Properties predicted by machine learning for known or invented materials

ML-r²SCAN gives MgSnAs2 [I-42d] a magnitude of the hydrostatic piezoelectric strain constant of 0.00 pC/N. ML-r²SCAN predicts that Cu2CdGeSe2S2 [Fmm2] has a magnitude of the hydrostatic piezoelectric strain constant of 0.65 pC/N. ML-r²SCAN and HSE06 gives Y3BeAlS7 [P63] a magnitude of the hydrostatic piezoelectric strain constant of 5.93 pC/N. ML-r²SCAN gives Cu3SbS3 [R3c] a magnitude of the hydrostatic piezoelectric strain constant of 14.88 pC/N. ML-r²SCAN gives CuZr2O5 [P21] a magnitude of the hydrostatic piezoelectric strain constant of 3.45 pC/N. ML-r²SCAN gives Rb3Ta(S2)4 [I-42m] a magnitude of the hydrostatic piezoelectric strain constant of 0.40 pC/N. ML-r²SCAN+U and HSE06 predicts that RbLaFeWO6 [P21] has a magnitude of the hydrostatic piezoelectric strain constant of 1.67 pC/N. ML-r²SCAN predicts that TaIrRuSn [F-43m] has a magnitude of the hydrostatic piezoelectric strain constant of 0.23 pC/N. ML-r²SCAN+rVV10 and PBEsol+U gives VMnInTe3 [Cm] a magnitude of the hydrostatic piezoelectric strain constant of 3.29 pC/N. ML-r²SCAN predicts that La3Gd13O24 [C2] has a magnitude of the hydrostatic piezoelectric strain constant of 0.18 pC/N. ML-r²SCAN+rVV10 and r²SCAN gives SeS2 (selenium disulphide) [C2] a magnitude of the hydrostatic piezoelectric strain constant of 16.52 pC/N. ML-r²SCAN+rVV10 and r²SCAN gives WMoSeS3 [P-6m2] a magnitude of the hydrostatic piezoelectric strain constant of 0.00 pC/N. ML-r²SCAN gives Ga2NP [I-42d] a magnitude of the hydrostatic piezoelectric strain constant of 0.00 pC/N. ML-r²SCAN+rVV10 and r²SCAN gives MgP2Se3S3 [P3c1] a magnitude of the hydrostatic piezoelectric strain constant of 2.19 pC/N. ML-r²SCAN predicts that Al5O6(ScO3) [Cmc21] has a magnitude of the hydrostatic piezoelectric strain constant of 0.29 pC/N. ML-r²SCAN gives Nd3GaSe6 [Cmc21] a magnitude of the hydrostatic piezoelectric strain constant of 0.76 pC/N.